Estimated by a model fitted to DFT

compound	method	remark	result
Ce(001) deposited on β-gallia-type Al2O3(100)	ML-estimated r²SCAN+rVV10	this method failed a lab check: a work of adhesion's change between two substrates	work of interfacial separation per unit area 0.93 J m⁻²
film of CoB(001) on TlAlF4(001)	ML-estimated r²SCAN+rVV10	this method failed a lab check: work of separation	interface separation energy 0.6 J m⁻²
P-6m2 NbN(10-10) on Fd-3m Ca2Ta2O7(100)	ML-estimated r²SCAN+rVV10	this method failed a lab check: work of separation	interface separation energy 0.79 J m⁻²
film of TiSi2(001) [Fddd] on SmRh(100)	ML-estimated r²SCAN+rVV10	-	interface separation energy 4.16 J m⁻²
film of NdZn(110) on BeO(10-10)	ML-estimated r²SCAN+rVV10	this method failed a lab check: work of separation	interface separation energy 1 J m⁻²
film of Cs2SnCl6(110) on cubic SrZrO3(110)	ML-estimated r²SCAN+rVV10	-	interface separation energy 0.33 J m⁻²
Fm-3m Co(100) on R-3c Ga2O3(0001)	ML-estimated r²SCAN+rVV10	this method failed a lab check: work of separation	interface separation energy 1.6 J m⁻²
film of ZrMo2(111) on NdHg(111)	ML-estimated r²SCAN+rVV10	-	interface separation energy 3.76 J m⁻²
film of ZrAl3(001) on Ni3P(110)	ML-estimated r²SCAN+rVV10	-	interface separation energy 3.14 J m⁻²
F-43m SiGe(110) on I-42d CuGaSe2(110)	ML-estimated r²SCAN+rVV10	-	interface separation energy 1.84 J m⁻²
film of PdSb2(110) on RbCaF3(110)	ML-estimated r²SCAN+rVV10	this method failed a lab check: work of separation	interface separation energy 0.57 J m⁻²
film of CoGa3(001) on IrGe4(10-11)	ML-estimated r²SCAN+rVV10	-	interface separation energy 2.42 J m⁻²
film of TiH2(112) on Nb2B3(010)	ML-estimated r²SCAN+rVV10	-	interface separation energy 3.89 J m⁻²
film of CaAg(010) on FeBO3(10-11)	ML-estimated r²SCAN+rVV10	this method failed a lab check: work of separation	interface separation energy 2.52 J m⁻²
film of Sn(100) on MoO3(100)	ML-estimated r²SCAN+rVV10	this method failed a lab check: work of separation	interface separation energy 0.56 J m⁻²
film of Ta2C(0001) on CoSn2(100)	ML-estimated r²SCAN+rVV10	-	interface separation energy 3.15 J m⁻²
Au(111) deposited on polar orthorhombic hafnia-type ZrO2(100)	ML-estimated r²SCAN+rVV10	this method failed a lab check: a work of adhesion's change between two substrates	work of interfacial separation per unit area 0.71 J m⁻²
Ag(111) on LaB6(111) (calcium hexaboride structure)	ML-estimated r²SCAN+rVV10	this method has passed no lab check, and failed one on pairs that react	work of interfacial separation per unit area 1.32 J m⁻²
film of BaMoO3(100) on LaCuOSe(102)	ML-estimated r²SCAN+rVV10	this method failed a lab check: work of separation	interface separation energy 1.53 J m⁻²
Fm-3m AgCl(100) on P-3m1 SrMg2Sb2(0001)	ML-estimated r²SCAN+rVV10	-	interface separation energy 1.03 J m⁻²
film of Ta2C(0001) on A15 W(100)	ML-estimated r²SCAN+rVV10	-	interface separation energy 5.86 J m⁻²
film of NbPd3(112) on hexagonal Co(0001)	ML-estimated r²SCAN+rVV10	-	interface separation energy 3.98 J m⁻²
P-3m1 PtSe2(0001) on Pnma HfSi(001)	ML-estimated r²SCAN+rVV10	-	interface separation energy 1.03 J m⁻²
film of GeSe(100) on ZnCO3(10-14)	ML-estimated r²SCAN+rVV10	-	interface separation energy 0.38 J m⁻²